Machine-learning estimates for known or invented materials (not simulated directly)

ZrSe in I41md, (110) surface by ML-RPBE => adsorption energy of H by RPBE -0.78 eV